compound  symmetry  functional  spectral reflectance R(λ) at 650 nm [%]
SrY5Zn6  Cmmm, orthorhombic  ML-r²SCAN  49.3
LaNi2P2  I4/mmm, tetragonal  ML-r²SCAN  49.0
CaLaPt8N2  P6/mmm, hexagonal  ML-r²SCAN  56.9
La2NiLi3Ge4  P-4m2  ML-r²SCAN  49.2
Cu6Sc2Al  C2/m  ML-r²SCAN  60.3
ordered SrZn2Sn0.5Si1.5  P-4m2, tetragonal  ML-r²SCAN  45.9
Sr2CrAl7  P4mm, tetragonal  ML-r²SCAN  57.0
Mg2VPt9  P4/mmm, tetragonal  ML-r²SCAN  67.6
LaMgPt2Ge2  P-3m1, trigonal  ML-r²SCAN  48.1
Sr3Mg4Cu5Ni3  Cmcm, orthorhombic  ML-r²SCAN  65.4
HfNiBi  Pmma, orthorhombic  ML-r²SCAN  50.3
Al5Pb2  Ibam, orthorhombic  ML-r²SCAN  79.2
Ga3Sn2  R-3m, rhombohedral  ML-r²SCAN  89.4
Sc3Rh  Pnma, orthorhombic  ML-r²SCAN  52.7
Cu3Rh2Ga  Cmce, orthorhombic  ML-r²SCAN  60.8
BaIr3Ga2  P6/mmm  ML-r²SCAN  67.3
Y5GaSe4  I4/m, tetragonal  ML-r²SCAN  36.7
TaTi10VNi2Pd2  Cmce, orthorhombic  ML-r²SCAN  62.1
MgFePdIn  F-43m, cubic  ML-r²SCAN  61.9
TaNiS  P2_1/m, monoclinic  ML-r²SCAN  47.1
Sr2Mn8Ge  Amm2, orthorhombic  ML-r²SCAN  48.5
MnPd7  Fm-3m, cubic  ML-r²SCAN  68.9
La2Mg6Al3  P-62m  ML-r²SCAN  60.9
ScAuGe  Pnma, orthorhombic  ML-r²SCAN  53.5
TiMnGe2Sb2  P4mm, tetragonal  ML-r²SCAN  55.0
Pr4Zn3In  Pmm2, orthorhombic  ML-r²SCAN  54.5
NbVW  Imma, orthorhombic  ML-r²SCAN  61.7
Pd7Cu  Fm-3m  ML-r²SCAN  73.6
HfAsSe  I4/mmm, tetragonal  ML-r²SCAN  41.1
Sr2CuZn2  Cmcm, orthorhombic  ML-r²SCAN  71.2
HfZrMnRu  F-43m, cubic  ML-r²SCAN  50.3
Sr3Al2Ga2Au2  C2/m, monoclinic  ML-r²SCAN  56.5